ML-HSEsol gives GeP2Sr (space group Pna21) an electronic permittivity of 8.1.
ML-hybrid DFT (HSE06) predicts that InCoO3 (space group P63/mmc) has an electronic permittivity of 5.10.
ML-hybrid DFT (HSE06) gives IrO12Sc6 (space group R-3) an electronic permittivity of 5.19.
ML-DFT (r2SCAN) predicts that HgBe3S4 (space group C2) has an electronic permittivity by r2SCAN of 5.80.
ML-DFT (r2SCAN) gives Ca3N8S2U2 (space group P-1) an electronic permittivity by r2SCAN of 7.44.
ML-hybrid DFT (HSE06) predicts that BrMoO4Y (space group P-1) has an electronic permittivity of 3.51.
ML-DFT (r2SCAN) predicts that Ta2O5 (space group Imm2) has an electronic permittivity by r2SCAN of 4.90.
ML-r²SCAN and r²SCAN+rVV10 gives H26C13N10O4 (space group P-1) an electronic permittivity of 2.69.
ML-DFT (r2SCAN) gives LiNaO (space group P63/mmc) an electronic permittivity by r2SCAN of 2.77.
ML-hybrid DFT (HSE06) predicts that AlF5Mn (space group Immm) has an electronic permittivity of 2.02.
ML-DFT (r2SCAN) predicts that AgS2SeSrY (space group Cmcm) has an electronic permittivity of 5.96.
ML-DFT (r2SCAN) gives As4BaMg4Sr (space group P-42m) an electronic permittivity by r2SCAN of 7.91.
ML-hybrid DFT (HSE06) gives BiZnCrO5 (space group P21/c) an electronic permittivity of 4.64.
ML-DFT (r2SCAN) gives La7MnN36Sr21W7 (space group P1) an electronic permittivity of 5.67.
ML-DFT (r2SCAN) predicts that LaTaO4 (space group P2/c) has an electronic permittivity of 4.34.
ML-DFT (r2SCAN) predicts that Br8K6Mg (space group P63/mmc) has an electronic permittivity by r2SCAN of 2.48.
ML-HSE06, on the structure from r²SCAN+U gives Ba2HHfLuO5 (space group P21) an electronic permittivity of 3.98.
ML-DFT (r2SCAN) gives HO5PSb (space group P-1) an electronic permittivity of 3.30.
ML-DFT (r2SCAN) gives AsF8Rb2 (space group C2/m) an electronic permittivity of 1.95.
ML-HSE06, on the structure from r²SCAN+U gives ZnNiSnF6 (space group P312) an electronic permittivity of 2.71.
ML-DFT (r2SCAN) predicts that Br3Cl3CsTa3Te (space group P3m1) has an electronic permittivity by r2SCAN of 5.73.
ML-r²SCAN+U and HSE06 gives cesium nickel fluoride (space group Pm-3m) an electronic permittivity of 2.54.
ML-HSE06, on the structure from r²SCAN predicts that O24P6Sn5 (space group R-3) has an electronic permittivity of 2.83.
ML-r²SCAN+U and HSE06 predicts that Ge2O7V2 (space group P-1) has an electronic permittivity of 3.94.